Surrogate-model predictions

magnesium oxide MgO (#225), vacancy–Cu defect pair (v_O–Cu_i) | ML-predicted HSE06 (remark: shallow levels aren't counted) | (4+/3+) defect level above the top of the valence band 1.33 eV